| Compound | Space group | System | Method | Remark | Result |
|---|---|---|---|---|---|
| amorphous Si25B40H22N13 at 1.911 g/cm³ | - | - | ML-r2SCAN+rVV10 | a learned potential made the glass | modulus of elasticity 98 GPa |
| orthorhombic Zr3K3Te4S2 | Fddd | (100) surface | ML-r²SCAN | - | WF 3.08 eV |
| a-Si0.5Li0.26B0.24Ox | - | - | ML-r2SCAN+rVV10 | a learned potential made the glass | modulus of elasticity 56 GPa |
| orthorhombic MoNb5 | Cmmm | (010) surface | ML-RPBE | - | adsorption energy of atomic hydrogen at the GGA-RPBE level -0.82 eV |
| amorphous Si17Te66Se17 | - | - | an ML model of a learned potential | - | mass density 4.74 g/cm^3 |
| orthorhombic V2TlO2Cl7 | Pmmn | - | ML-HSE | - | high-frequency dielectric constant 3.42 |
| Ag3Ru on amorphous HfO2 with 4.5 O/nm² between them | - | - | ML-r²SCAN | a learned potential made the glass; this method failed a lab check | gate electrode EWF 5.42 eV |
| Y12Ni6Bi | Im-3 | - | ML-r²SCAN | - | free-carrier plasma frequency 1.58 eV |
| monoclinic Sc3Ca4NaN6 | P2_1/c | - | ML-r²SCAN | - | electronic part of the relative permittivity at the r²SCAN level 5.66 |
| orthorhombic Zn4Rh3 | Pnma | (110) surface | ML-r²SCAN | - | specific surface energy 1.60 J/m² |
| monoclinic Fe2NiCl6 | C2/m | - | ML-r2SCAN+U | - | enthalpy of formation -1.13 eV atom⁻¹ |
| LiSc2Se2 | P-4m2 | - | ML-r²SCAN | - | bulk resistivity at room temperature 64 μΩ cm |
| amorphous Si45Ge34Se21 | - | - | ML-r2SCAN+rVV10 | a learned potential made the glass | mass density 3.98 g/cm^3 |
| Fm-3m GeTe(110) on F-43m InAs(110) | - | - | ML-r2SCAN+rVV10 with HSE06 band edges | - | valence band offset Ev(GeTe) − Ev(InAs) 0.75 eV |
| tetragonal Ba4BeSe5 | P4_2/m | (211) surface | ML-r²SCAN | - | ionisation energy 4.32 eV |
| PbHfO3/KTa0.75Nb0.25O3 on KTaO3(001) | - | - | an ML model of a dielectric-dependent hybrid with spin–orbit coupling | this method failed a lab check | valence band offset Ev(PbHfO3) − Ev(KTa0.75Nb0.25O3) 0.85 eV |
| orthorhombic Co2CaO4 | Pbcn | - | ML-r²SCAN | - | electronic part of the relative permittivity at the r²SCAN level 6.67 |
| tetragonal BaTiO3(100)/CaIn2P2(0001) interface | - | - | ML-r2SCAN+rVV10 | this method failed a lab check | work of separation W_sep 1.25 J/m² |
| Pb(110)/ZrS3 monolayer contact | - | - | ML-r2SCAN+rVV10 | - | ideal work of separation (unrelaxed) 0.41 J/m² |
| a-Ta0.49Bi0.27La0.14Ge0.1Ox | - | - | ML-r2SCAN+rVV10 | a learned potential made the glass | formation energy per atom -2.67 eV atom⁻¹ |
| rhombohedral EuSrAsBr | R3m | - | ML-HSE | - | estimated bandgap energy 1.22 eV |
| interface between Ti(0001) and CaTiO3(001) | - | - | ML-r2SCAN+rVV10 with HSE06 band edges | - | n-type Schottky barrier height -0.03 eV |
| Co7PtSi16 | Fm-3m | Co and Pt on each other's sites, charge: 0 | ML-r²SCAN | - | antisite pair formation energy (nearby sites) -0.12 eV |
| tetragonal YBa2O4 | I4/mmm | - | ML-r²SCAN | - | shear modulus 41.6 GPa |
| BeS(100)/MoSe2(0001) | - | - | ML-r2SCAN+rVV10 with HSE06 band edges | - | valence band offset Ev(BeS) − Ev(MoSe2) -0.46 eV |
| Fe–Cu–B metallic glass (62 at.% Fe, 14 at.% Cu and 24 at.% B) | - | - | ML-r²SCAN | a learned potential made the glass; the modulus is about 15% above a fully relaxed glass's | modulus of elasticity 170 GPa |
| a-Ge–Si–S (14 at.% Ge, 15 at.% Si and 71 at.% S) | - | - | an ML model of a learned potential | - | mass density 1.91 g/cm^3 |
| monoclinic Sn5TeSe4 | Cc | - | ML-r²SCAN | - | estimated bandgap energy 0.61 eV |
| interface of β-Ga1.75In0.25O3 with β-Al1.25In0.25Ga0.5O3, (−201) orientation, at the in-plane lattice constant of β-Al0.25In0.25Ga1.5O3 | - | - | an ML model of a dielectric-dependent hybrid with spin–orbit coupling | this method failed a lab check | conduction band offset Ec(β-Al1.25In0.25Ga0.5O3) − Ec(β-In0.25Ga1.75O3) 0.76 eV |
| Fe–B–P metallic glass (75 at.% Fe, 19 at.% B and 6 at.% P) | - | - | ML-r²SCAN | a learned potential made the glass | formation energy per atom -0.03 eV atom⁻¹ |
| a-Mo–Si (44 at.% Mo and 56 at.% Si, ρ = 2.467 g/cm³) | - | - | ML-r²SCAN | a learned potential made the glass | static relative permittivity 18.0 |
| KNbO3(010)/YPtSb(110), coincidence cell 2 | - | - | ML-r2SCAN+rVV10 with HSE06 band edges | - | valence band offset Ev(KNbO3) − Ev(YPtSb) -3.73 eV |